A fitted model's guesses for known or invented materials (not first-principles results):

We ran ML-r2SCAN on the (10-12) surface of Sc6Al4Sb3S3 (space group P3) and found that its adsorption energy E_ads of H at the r2SCAN level is -0.59 eV.
We ran ML-RPBE on the (001) face of Th2CoCu3Ge4 (space group P-4m2, #115) and found that its C adsorption energy (RPBE) is 2.63 eV.
We ran ML-RPBE on the (0001) face of EuMn2P2 (space group P-3m1, #164) and found that its ΔE_ads(CO) at the RPBE level is -0.70 eV.
We ran ML-r2SCAN on the (110) surface of CaYGaO4 (space group I4mm) and found that its adsorption energy E_ads of S at the r2SCAN level is -0.10 eV.